Machine-learning estimates, not calculations

{"compound": "film of WB(001) (I4₁/amd) on Bi(0001) (R3̄m)", "method": "ML-predicted r²SCAN+rVV10", "work of separation (WoS) [J/m²]": 1}
{"compound": "I4/mcm Ta2Si(101) on Fm-3m LiF(100)", "method": "ML-predicted r²SCAN+rVV10", "remark": "this method failed a lab check: work of separation", "work of separation (WoS) [J/m²]": 0.46}
{"compound": "P6/mmm TaB2(0001) on Fd-3m LaRu2(110)", "method": "ML-predicted r²SCAN+rVV10", "work of separation (WoS) [J/m²]": 4.91}
{"compound": "film of Hf₂S(0001) (P6₃/mmc) on Zr₃Te(100) (I4̄)", "method": "ML-predicted r²SCAN+rVV10", "work of separation (WoS) [J/m²]": 2.98}
{"compound": "film of KMgH₃(110) (Pm3̄m) on KMgF₃(110) (Pm3̄m)", "method": "ML-predicted r²SCAN+rVV10", "work of separation (WoS) [J/m²]": 1.67}
{"compound": "Cmcm Nb2B3(111) on Pnma PdGe(101)", "method": "ML-predicted r²SCAN+rVV10", "work of separation (WoS) [J/m²]": 2.88}
{"compound": "film of LaZn₅(101̄0) (P6/mmm) on Ti₃AlC₂(0001) (P6₃/mmc)", "method": "ML-predicted r²SCAN+rVV10", "work of separation (WoS) [J/m²]": 3.46}
{"compound": "TiSi₂(001) (C49 type) covered by Nb(110)", "method": "ML-predicted r²SCAN+rVV10", "remark": "this method has passed no lab check, and failed one on pairs that react", "interfacial cleavage energy [J/m²]": 4.22}
{"compound": "Au(001) on MoC(10−11) (tungsten carbide structure)", "method": "ML-predicted r²SCAN+rVV10", "remark": "this method has passed no lab check, and failed one on pairs that react", "interfacial cleavage energy [J/m²]": 2.87}
{"compound": "film of Ti₃O(101̄1) (P3̄1c) on MgBe₂N₂(0001) (P3̄m1)", "method": "ML-predicted r²SCAN+rVV10", "remark": "this method failed a lab check: work of separation", "work of separation (WoS) [J/m²]": 1.91}
{"compound": "film of InTe(100) (Fm3̄m) on Ba₂PbO₄(001) (I4/mmm)", "method": "ML-predicted r²SCAN+rVV10", "remark": "this method failed a lab check: work of separation", "work of separation (WoS) [J/m²]": 1.12}
{"compound": "film of Rb₂O(111) (Fm3̄m) on SnO₂(101) (P4₂/mnm)", "method": "ML-predicted r²SCAN+rVV10", "work of separation (WoS) [J/m²]": 0.8}
{"compound": "calcite-structured MgCO₃(101̄4) covered by Ce(111)", "method": "ML-predicted r²SCAN+rVV10", "remark": "this method failed a lab check: a work of adhesion's change between two substrates", "interfacial cleavage energy [J/m²]": 0.82}
{"compound": "film of CuAu₃(111) (Pm3̄m) on Hf₃AlN(001) (Cmcm)", "method": "ML-predicted r²SCAN+rVV10", "work of separation (WoS) [J/m²]": 3.35}
{"compound": "Pm-3m Sc3InN(110) on Pm-3m CuAu3(110)", "method": "ML-predicted r²SCAN+rVV10", "work of separation (WoS) [J/m²]": 3.17}
{"compound": "film of FeAl₆(100) (Cmcm) on TiRe(110) (Pm3̄m)", "method": "ML-predicted r²SCAN+rVV10", "work of separation (WoS) [J/m²]": 4.07}
{"compound": "film of SiS₂(010) (Ibam) on ZnS(110) (F4̄3m)", "method": "ML-predicted r²SCAN+rVV10", "work of separation (WoS) [J/m²]": 0.18}
{"compound": "film of Nb₃B₂(100) (P4/mbm) on BaZrO₃(110) (Pm3̄m)", "method": "ML-predicted r²SCAN+rVV10", "remark": "this method failed a lab check: work of separation", "work of separation (WoS) [J/m²]": 1.98}
{"compound": "film of GaS(0001) (P6₃/mmc) on La₄Ti₃O₁₂(011̄2) (R3̄)", "method": "ML-predicted r²SCAN+rVV10", "work of separation (WoS) [J/m²]": 0.36}
{"compound": "film of Sr₂Ta₂O₇(010) (Cmcm) on KZnF₃(100) (Pm3̄m)", "method": "ML-predicted r²SCAN+rVV10", "work of separation (WoS) [J/m²]": 1.03}
{"compound": "film of MgPdF₆(0001) (R3̄) on Ga₂O₃(0001) (R3̄c)", "method": "ML-predicted r²SCAN+rVV10", "work of separation (WoS) [J/m²]": 1.02}
{"compound": "Fd-3m PrPt2(110) on Fm-3m HfC(100)", "method": "ML-predicted r²SCAN+rVV10", "work of separation (WoS) [J/m²]": 2.58}
{"compound": "film of WSe₂(0001) (P6₃/mmc) on Ba₂MgWO₆(100) (Fm3̄m)", "method": "ML-predicted r²SCAN+rVV10", "work of separation (WoS) [J/m²]": 0.49}
{"compound": "Pnma NiGe(001) on Pmmn Cu3Al(100)", "method": "ML-predicted r²SCAN+rVV10", "work of separation (WoS) [J/m²]": 2.55}
{"compound": "film of W(111) (Im3̄m) on Ba₃V₂O₈(011̄2) (R3̄m)", "method": "ML-predicted r²SCAN+rVV10", "remark": "this method failed a lab check: work of separation", "work of separation (WoS) [J/m²]": 1.25}
{"compound": "zabuyelite-structured Li₂CO₃(001) covered by Pt₃Sn(111)", "method": "ML-predicted r²SCAN+rVV10", "remark": "this method failed a lab check: a work of adhesion's change between two substrates", "interfacial cleavage energy [J/m²]": 0.45}
{"compound": "film of CaZrO₃(100) (Pnma) on Na₂S(110) (Fm3̄m)", "method": "ML-predicted r²SCAN+rVV10", "work of separation (WoS) [J/m²]": 0.84}
{"compound": "film of Pd₂B(010) (Pnnm) on Sb₂S₃(100) (Pnma)", "method": "ML-predicted r²SCAN+rVV10", "remark": "this method failed a lab check: work of separation", "work of separation (WoS) [J/m²]": 0.98}
{"compound": "P-6m2 ZrTe(10-10) on Pbca ZnAs(010)", "method": "ML-predicted r²SCAN+rVV10", "remark": "this method failed a lab check: work of separation", "work of separation (WoS) [J/m²]": 0.37}
{"compound": "film of Ni₃Si(110) (Pm3̄m) on TaS₃(102̄) (P2₁/m)", "method": "ML-predicted r²SCAN+rVV10", "work of separation (WoS) [J/m²]": 2.21}
{"compound": "P42/mnm ZnSb2O6(101) on Ima2 Ba2In2O5(100)", "method": "ML-predicted r²SCAN+rVV10", "work of separation (WoS) [J/m²]": 2.24}
{"compound": "film of InSb(111)A (F4̄3m) on C(111) (Fd3̄m)", "method": "ML-predicted r²SCAN+rVV10", "work of separation (WoS) [J/m²]": 2.99}